compound & symmetry & functional & result \\
\hline
LaPO4 & P21/c & ML-DFT-r2SCAN & clamped-ion dielectric permittivity ε(∞) 3.33 \\
NiCd5O12 & P41212 & ML-DFT-HSE06 & clamped-ion dielectric permittivity ε(∞) 4.74 \\
Cu2In2O5 & P42/m, no. 84 & ML-DFT-r2SCAN & clamped-ion dielectric permittivity ε(∞) 5.68 \\
Rb3AgO2 & P21/c & ML-DFT-HSE06 & clamped-ion dielectric permittivity ε(∞) 3.08 \\
TiGa6CdNa8S16 & P2/m, no. 10 & ML-DFT-r2SCAN & r2SCAN electronic dielectric constant 5.05 \\
YRbS2 & R-3m, no. 166 & ML-r2SCAN and r2SCAN+rVV10 & clamped-ion dielectric permittivity ε(∞) 4.44 \\
TaTiAl3ZnO10 & P21 & ML-DFT-HSE06 & clamped-ion dielectric permittivity ε(∞) 3.90 \\
rubidium diuranate (Rb2U2O7) & C2/m, no. 12 & ML-DFT-HSE06 & clamped-ion dielectric permittivity ε(∞) 3.41 \\
SbAsO3 & R3m, no. 160 & ML-PBE0 & clamped-ion dielectric permittivity ε(∞) 3.53 \\
V8TaSn2GdO28 & P-1, no. 2 & ML-DFT-r2SCAN & clamped-ion dielectric permittivity ε(∞) 3.78 \\
Mg3As2Se6S2 & P-3m1, no. 164 & ML-r2SCAN and r2SCAN+rVV10 & clamped-ion dielectric permittivity ε(∞) 7.19 \\
NaGaSe2 & I-42d & ML-DFT-r2SCAN & r2SCAN electronic dielectric constant 5.03 \\
SnSb2O3(TeO3) & C2/m & ML-DFT-HSE06 & clamped-ion dielectric permittivity ε(∞) 4.49 \\
W4Ba11O23 & P1, no. 1 & ML-DFT-HSE06 & clamped-ion dielectric permittivity ε(∞) 3.75 \\
LuScZnO4 & P2/m, no. 10 & ML-DFT-r2SCAN & r2SCAN electronic dielectric constant 4.06 \\
MoLa2SrO7 & P21/c, no. 14 & ML-DFT-r2SCAN & clamped-ion dielectric permittivity ε(∞) 4.59 \\
PdRb2Se2 & Immm, no. 71 & ML-r2SCAN and r2SCAN+rVV10 & clamped-ion dielectric permittivity ε(∞) 5.79 \\
Au3ScO6 & C2/m, no. 12 & ML-r2SCAN+U and HSE06 & clamped-ion dielectric permittivity ε(∞) 5.61 \\
ordered Cd0.75Zn0.25Se & I-42m, no. 121 & ML-DFT-r2SCAN & r2SCAN electronic dielectric constant 6.52 \\
HgNa2GeS4 & Pmn21, no. 31 & ML-r2SCANh & clamped-ion dielectric permittivity ε(∞) 4.48 \\
WMo2Ni3TiZr2O18 & Cm, no. 8 & ML-r2SCAN+U and HSE06 & clamped-ion dielectric permittivity ε(∞) 4.38 \\
Ca3SnO4 & Pmn21 & ML-r2SCANh & clamped-ion dielectric permittivity ε(∞) 4.12 \\
Ta2SbO7 & C2/c & ML-DFT-HSE06 & clamped-ion dielectric permittivity ε(∞) 4.95 \\
In3GaSi2Pt2S12 & P-1 & ML-DFT-r2SCAN & r2SCAN electronic dielectric constant 6.60 \\